Values estimated by a neural network:

## junction between YInGa$_{3}$ and CaSn$_{0.75}$Hf$_{0.25}$O$_{3}$ on a (001) PbTiO$_{3}$ substrate
an ML model of a dielectric-dependent hybrid with spin–orbit coupling results
remark: this method failed a lab check
band offset VBM(first layer) − VBM(second layer): 0.8 eV

## Sr15HgSn8O32 (Pm)
ML-DFT (r2SCAN) results
formation energy per atom: -2.5 eV/atom